Rough figures, taken from calculations and perturbed at random

1. θ-alumina in C2/m, Si substitutional on Al complexed with a Ga substitutional on Al: approximate DFT-HSE06 binding energy (positive if they attract) (between neutral defects) 0.15 eV
2. monoclinic hafnium oxide, interstitial H complexed with interstitial F: approximate DFT-HSE06 (remark: F_i–H_i can rearrange into a lower defect; the host may rearrange around F_i(0); F_i can rearrange into a lower defect) binding energy (positive if they attract) (F_i(0) + H_i(+1) → F_i–H_i(+1)) 0.23 eV